Machine-learning estimates, not calculations

ML-estimated r2SCAN+rVV10 gives MgBe<sub>2</sub>N<sub>2</sub> (0001) [P-3m1] on top of Sr<sub>2</sub>SnS<sub>4</sub> (100) [Ama2] an interfacial work of separation of 0.35 J m-2.

ML-estimated r2SCAN+rVV10 gives hafnium diboride (11-20) [P6/mmm] on top of palladium monosilicide (011) [Pnma] an interfacial work of separation of 3.91 J m-2.

ML-estimated r2SCAN+rVV10 predicts that Ti<sub>5</sub>Se<sub>4</sub> (100) [I4/m] on top of gadolinium gallium garnet (110) [Ia-3d] (remark: this method failed a lab check: work of separation) has an interfacial work of separation of 1.33 J m-2.

ML-estimated r2SCAN+rVV10 gives SrAgP (10-10) [P6<sub>3</sub>/mmc] on top of lithium orthoniobate (100) [I-43m] an interfacial work of separation of 0.52 J m-2.

ML-estimated r2SCAN+rVV10 predicts that Zr<sub>5</sub>Si<sub>3</sub> (10-10) [P6<sub>3</sub>/mcm] on top of lanthanum zirconate (110) [Fd-3m] (remark: this method failed a lab check: work of separation) has an interfacial work of separation of 1.35 J m-2.

ML-estimated r2SCAN+rVV10 predicts that Ti<sub>5</sub>Al<sub>2</sub>C<sub>3</sub> (0001) [R-3m] on top of YRh<sub>2</sub> (100) [Fd-3m] has an interfacial work of separation of 4.03 J m-2.

ML-estimated r2SCAN+rVV10 predicts that niobium phosphide (101) [I4<sub>1</sub>md] on top of V<sub>3</sub>B<sub>4</sub> (110) [Immm] has an interfacial work of separation of 3.56 J m-2.

ML-estimated r2SCAN+rVV10 predicts that gold (100) [Fm-3m] on top of Sr<sub>3</sub>As<sub>4</sub> (010) [Fdd2] (remark: this method failed a lab check: work of separation) has an interfacial work of separation of 1.38 J m-2.

ML-estimated r2SCAN+rVV10 predicts that ScRh<sub>3</sub> (111) [Pm-3m] on top of HfIr<sub>3</sub> (111) [Pm-3m] has an interfacial work of separation of 5.43 J m-2.

ML-estimated r2SCAN+rVV10 predicts that I41md NbAs(103) on Fm-3m YB12(110) has an interfacial work of separation of 2.28 J m-2.

ML-estimated r2SCAN+rVV10 gives niobium phosphide (101) [I4<sub>1</sub>md] on top of cobalt (0001) [P6<sub>3</sub>/mmc] an interfacial work of separation of 3.78 J m-2.

ML-estimated r2SCAN+rVV10 predicts that nickel nitride (0001) [P6<sub>3</sub>22] on top of samarium oxysulfide (0001) [P-3m1] (remark: this method failed a lab check: work of separation) has an interfacial work of separation of 1.84 J m-2.

ML-estimated r2SCAN+rVV10 predicts that niobium ditelluride (20-1) [C2/m] on top of Ti<sub>3</sub>Se<sub>4</sub> (10-10) [P6<sub>3</sub>/m] has an interfacial work of separation of 1.12 J m-2.

ML-estimated r2SCAN+rVV10 predicts that iron platinum (001) [P4/mmm] on top of praseodymium oxysulfide (01-11) [P-3m1] (remark: this method failed a lab check: work of separation) has an interfacial work of separation of 1.89 J m-2.

ML-estimated r2SCAN+rVV10 gives rhodium (111) [Fm-3m] on top of dicesium trisulfide (110) [Cmc2<sub>1</sub>] (remark: this method failed a lab check: work of separation) an interfacial work of separation of 1.05 J m-2.

ML-estimated r2SCAN+rVV10 gives germanium dioxide (100) [P4<sub>2</sub>/mnm] on top of potassium hydride (100) [Fm-3m] an interfacial work of separation of 0.44 J m-2.

ML-estimated r2SCAN+rVV10 predicts that lead (100) [Fm-3m] on top of praseodymium hexaboride (111) [Pm-3m] has an interfacial work of separation of 0.83 J m-2.

ML-estimated r2SCAN+rVV10 predicts that Ti<sub>2</sub>InN (0001) [P6<sub>3</sub>/mmc] on top of AlGaN<sub>2</sub> (010) [Pmc2<sub>1</sub>] [wurtzite (10-10)] (remark: this method failed a lab check: work of separation) has an interfacial work of separation of 4.06 J m-2.

ML-estimated r2SCAN+rVV10 gives copper niobium sulfide (100) [P-43m] on top of praseodymium aluminate (01-12) [R-3c] an interfacial work of separation of 1.25 J m-2.

ML-estimated r2SCAN+rVV10 gives P63/mmc NiAs(10-10) on Pbcn Rh2O3(100) (remark: this method failed a lab check: work of separation) an interfacial work of separation of 1.93 J m-2.

ML-estimated r2SCAN+rVV10 predicts that niobium nitride (100) [Fm-3m] on top of CoPt (101) [P4/mmm] has an interfacial work of separation of 2.76 J m-2.

ML-estimated r2SCAN+rVV10 gives Pm-3n Nb3Sn(110) on Pm-3m TiRe(110) an interfacial work of separation of 5.26 J m-2.

ML-estimated r2SCAN+rVV10 gives Si<sub>2</sub>CN<sub>4</sub> (100) [Aea2] on top of strontium chloride (111) [Fm-3m] an interfacial work of separation of 0.56 J m-2.

ML-estimated r2SCAN+rVV10 predicts that copper dialuminide (211) [I4/mcm] on top of gold (111) [Fm-3m] has an interfacial work of separation of 2.54 J m-2.